Na2MgZnF6 (P21/c) by ML-DFT-r2SCAN => hole effective mass 6.4 mₑ